Approximate values from a learned model (not first-principles results):

We ran ML-r2SCAN meta-GGA on Au1 Ga1 La1 Zn2 (space group Imm2, orthorhombic) and found that its predicted band gap is 0.00 eV.
When I4/mmm TiAl3(112) on Pnma BaCu2S2(100) is calculated with ML-r²SCAN+rVV10 (remark: this method failed a lab check), the work of separation is 2.16 J/m².
When the V_O⁰ defect in Bi14 Cr1 O24 (space group P1, triclinic) (O-rich) is calculated with ML-r2SCAN meta-GGA, the formation energy is 2.62 eV.
When As1 B1 Se2 (space group Pna2_1, orthorhombic) is calculated with ML-HSE06 hybrid DFT, the electronic permittivity is 8.4.
We ran an ML model of a learned potential on amorphous As0.13Sb0.04Te0.46S0.37 and found that its density is 4.57 g/cm³.
When a R-3m KDyS2(10-11)/I4/mmm NbGa3(112) junction is calculated with ML-r²SCAN+rVV10 (remark: this method failed a lab check), the work of separation is 0.78 J/m².
When the ZnxCd1−xSe (x = 0.875)/Al0.5625Ga0.4375As0.4375Sb0.5625 heterojunction, (001) orientation, at the in-plane lattice constant of InP is calculated with ML-HSE06 + spin-orbit coupling (remark: this method failed a lab check), the electron barrier from the first layer into the second is 0.65 eV.
We ran ML-r2SCAN meta-GGA on Bi2Mo3Se12 (space group C2/c) (at 300 K) and found that its isotopically pure lattice thermal conductivity is 0.85 W/(m K).
We ran ML-r²SCAN+rVV10 on SrH10C6Br2N6 (space group C2/m, monoclinic) and found that its hole mass is 3.7 m_e.
When a (100) slab of Co1 Mg1 Mo2 O8 (space group C2/m, monoclinic) is calculated with ML-r²SCAN+U, the ionization energy is 7.79 eV.
When amorphous SiO2/HfO2 with a mixed-oxide dipole layer (75% Rb, 25% Eu) is calculated with ML-r2SCAN meta-GGA (remark: a learned potential made the glass; this method failed a lab check; the HfO2 is largely crystalline), the threshold shift is -1.808 V.
We ran ML-r²SCAN+rVV10 with HSE06 band edges on a Fm-3m InTe(110) contact on P6_3/mmc BN(0001) (remark: this method failed a lab check) and found that its electron barrier is 3.05 eV.
We ran ML-r2SCAN meta-GGA on RhGe (space group Pnma) and found that its mean linear thermal expansion at 300 K is 10.4 ppm/K.
When a (100) slab of C30 Na9 Ti20 (space group C2, monoclinic) is calculated with ML-RPBE, the adsorption energy of N by RPBE is -0.03 eV.
When the Si_Mg defect in Ag2 Mg1 S4 Si1 (space group I-4, tetragonal) is calculated with ML-DD-RSH-CAM (remark: further charges may be stable), the transition level above valence band (+1/0) is 1.98 eV.
When Pm-3m VIr3(100) on R-3m BaTiF6(11-20) is calculated with ML-r²SCAN+rVV10 with HSE06 band edges (remark: this method failed a lab check), the electron barrier is 0.61 eV.